Estimates, from a fitted model

For each compound: ML-estimated volume per atom V₀ [Å³]; ML-estimated thermal conductivity [W/(m K)]; ML-estimated Debye temperature [kelvins]; ML-estimated rigidity modulus [GPa]; ML-estimated indentation hardness [GPa]
Nd5Lu2Ni4Ge8 | 20 10.6 299 49.4 4.58
Cu2HgGe0.9P0.1S4 | 19.8 1.25 267 28.3 2.64
Ta6H9N2 | 8.5 26.5 356 71 8.1
Ta4InSe8 | 22 1.31 201 33.1 3.74
K2NiH4Se2O10 | 12.5 1.57 330 18.4 1.95
Ho2S4O11 | 15.0 2.03 269 16.2 3.09
CaBi6P4S20 | 24 0.84 210 17.4 1.46
MoH6C2Se0.92Cr0.08Cl3O | 14.7 1.49 205 6.4 1.42